Estimates from a network trained on simulations for real and hypothetical materials (not calculations):

Q: What does ML-r2SCAN+rVV10 give for glassy Te<sub>18.2</sub>Ge<sub>7.2</sub>W<sub>6</sub>O<sub>68.7</sub> (remark: a learned potential made the glass)?
A: The ΔE<sub>f</sub> is -1.5 eV atom⁻¹.

Task: estimate the ML-r²SCAN result for non-crystalline cobalt-bismuth-hafnium (70 at.% Co, 21 at.% Bi and 9 at.% Hf) (remark: a learned potential made the glass).
Answer: ΔE<sub>f</sub> 0.2 eV atom⁻¹

Task: estimate the ML-r2SCAN+rVV10 result for amorphous Ge29Sb21Se28Te22 (remark: a learned potential made the glass).
Answer: ΔE<sub>f</sub> 0.0 eV atom⁻¹

Q: What does ML-r2SCAN+rVV10 give for glassy Hf<sub>17.1</sub>Nb<sub>8.7</sub>Ge<sub>4.5</sub>Al<sub>1.9</sub>O<sub>67.8</sub> (remark: a learned potential made the glass)?
A: The ΔE<sub>f</sub> is -3.2 eV atom⁻¹.

Task: estimate the ML-r2SCAN+rVV10 result for glassy Si<sub>15.3</sub>B<sub>12.5</sub>Na<sub>9.7</sub>Zr<sub>2.8</sub>O<sub>59.8</sub> (remark: a learned potential made the glass).
Answer: ΔE<sub>f</sub> -2.8 eV atom⁻¹

Task: estimate the ML-r2SCAN+rVV10 result for amorphous Si88Co12 oxynitride with 8% N (remark: a learned potential made the glass).
Answer: ΔE<sub>f</sub> -2.7 eV atom⁻¹

Q: What does ML-r2SCAN+rVV10 give for glassy In<sub>23</sub>Ge<sub>7.4</sub>Zr<sub>6.7</sub>O<sub>62.8</sub> (remark: a learned potential made the glass)?
A: The ΔE<sub>f</sub> is -2.1 eV atom⁻¹.

Q: What does ML-r2SCAN+rVV10 give for amorphous Hf36Si34Ta24Zr6 oxide (remark: a learned potential made the glass)?
A: The ΔE<sub>f</sub> is -3.3 eV atom⁻¹.

Q: What does ML-r2SCAN+rVV10 give for glassy In<sub>22.7</sub>Zn<sub>10.1</sub>Sn<sub>7.7</sub>O<sub>59.5</sub> (remark: a learned potential made the glass)?
A: The ΔE<sub>f</sub> is -1.7 eV atom⁻¹.

Task: estimate the ML-r2SCAN+rVV10 result for glassy indium-antimony-selenium (23 at.% In, 28 at.% Sb and 49 at.% Se) (remark: a learned potential made the glass).
Answer: ΔE<sub>f</sub> -0.3 eV atom⁻¹

Task: estimate the ML-r2SCAN+rVV10 result for amorphous Sb47Te22Se31 (remark: a learned potential made the glass).
Answer: ΔE<sub>f</sub> -0.1 eV atom⁻¹

Q: What does ML-r2SCAN+rVV10 give for glassy germanium-selenium-sulfur (9 at.% Ge, 55 at.% Se and 36 at.% S) (remark: a learned potential made the glass)?
A: The ΔE<sub>f</sub> is 0.0 eV atom⁻¹.

Q: What does ML-r2SCAN+rVV10 give for glassy germanium-antimony-sulfur (31 at.% Ge, 20 at.% Sb and 49 at.% S) (remark: a learned potential made the glass)?
A: The ΔE<sub>f</sub> is -0.1 eV atom⁻¹.

Task: estimate the ML-r²SCAN result for non-crystalline cobalt-copper-niobium-boron (36 at.% Co, 34 at.% Cu, 13 at.% Nb and 17 at.% B) (remark: a learned potential made the glass).
Answer: ΔE<sub>f</sub> 0.0 eV atom⁻¹

Q: What does ML-r2SCAN+rVV10 give for glassy hafnium-oxygen-hydrogen (61 at.% Hf, 15 at.% O and 24 at.% H, density 2.661 g/cm³) (remark: a learned potential made the glass)?
A: The ΔE<sub>f</sub> is -0.8 eV atom⁻¹.

Q: What does ML-r2SCAN+rVV10 give for glassy Si<sub>40.8</sub>La<sub>1.7</sub>O<sub>4</sub>N<sub>53.5</sub> (remark: a learned potential made the glass)?
A: The ΔE<sub>f</sub> is -1.2 eV atom⁻¹.